1. BaLuAgTe₃(001) surface (P2/c): ML-r2SCAN ionisation energy 4.8 eV
2. Bi₂ZnPdO₆(022̄1) surface (R3): ML-r2SCAN ionisation energy 5.3 eV
3. KNa₂ZnIn₃Cl₁₀(0001) surface (R3): ML-r²SCAN+rVV10 ionisation energy 6.2 eV
4. Rb₃Ca₂US₆(001) surface (C2/m): ML-r2SCAN ionisation energy 2.1 eV
5. Zn₇Ni₈SnO₁₆(011̄2) surface (R3̄m): ML-r²SCAN+U ionisation energy 4.2 eV
6. LiAlSi₂C₃(101) surface (P4₂/mmc): ML-r2SCAN ionisation energy 3.7 eV
7. MgAl4O7 (P-62m), (0001) surface: ML-r²SCAN+rVV10 ionisation energy 6.4 eV
8. RbAlP(001) surface (C2/m): ML-r2SCAN ionisation energy 1.3 eV
9. YSeS(102̄) surface (P2₁/c): ML-r2SCAN ionisation energy 5.3 eV
10. Rb₃Sr₂PaO₆(111) surface (C2/m): ML-r2SCAN ionisation energy 3.0 eV
11. Rb₂NbSCl₅(118) surface (I4mm): ML-r²SCAN+U ionisation energy 6.6 eV
12. Ga₂S₅(001) surface (P2₁/c): ML-r²SCAN+rVV10 ionisation energy 6.2 eV
13. Zr₂RuPdBi₂(010) surface (Cm): ML-r2SCAN ionisation energy 4.0 eV
14. BaW6O12 (R-3), (10-11) surface: ML-r2SCAN ionisation energy 4.7 eV
15. AlAs (F-43m), (111) surface: ML-r2SCAN ionisation energy 5.4 eV
16. GaTi₄SbO₁₂(310) surface (Fdd2): ML-r2SCAN ionisation energy 7.7 eV